Estimates from a network trained on simulations:

Calculations on SrMg₅Sb₄ (space group P3̄m1, no. 164) with ML-HSE06 yield an electronic contribution to the dielectric constant of 9.8.
Calculations on magnesium ultraphosphate (space group Cmce, no. 64) with ML-r2SCAN yield an electronic contribution to the dielectric constant of 2.34.
With ML-r²SCAN and HSE06, we obtain for LiCaLuMgS₄ (space group P2/m, no. 10) an electronic contribution to the dielectric constant of 4.93.
With ML-HSE06, we obtain for YPSe₃ (space group Pnma, no. 62) an electronic contribution to the dielectric constant of 7.89.
Calculations on Cs₄Au₆S₅ (space group P31m, no. 157) with ML-r2SCAN yield a r2SCAN-calculated ε_inf of 4.25.
With ML-r2SCAN, we obtain for RbNaMgF₂Cl₂ (space group P2₁/c, no. 14) a r2SCAN-calculated ε_inf of 2.27.
With ML-r2SCAN, we obtain for Ga₆SiGe₅Se₅S (space group C2/m, no. 12) a r2SCAN-calculated ε_inf of 8.9.
Calculations on NdYO₃ (space group C2, no. 5) with ML-HSE06 yield an electronic contribution to the dielectric constant of 3.63.
Calculations on Lu₄Sc₄GaBi₇O₂₄ (space group P1̄, no. 2) with ML-HSE06 yield an electronic contribution to the dielectric constant of 4.83.
Calculations on Sr3Ge6O7(CN2)2N4 (space group P1) with ML-PBE0 yield an electronic contribution to the dielectric constant of 3.24.
Calculations on KNaLu₂O₄ (space group R3m, no. 160) with ML-HSE06 yield an electronic contribution to the dielectric constant of 3.24.
Calculations on SrOsF₆ (space group R3̄, no. 148) with ML-HSE06 yield an electronic contribution to the dielectric constant of 2.20.